fwiw the ML-estimated Debye temperature of the cadmium cobalt sulfide Cd₀.₈₄Co₀.₁₆S₂ is 223 K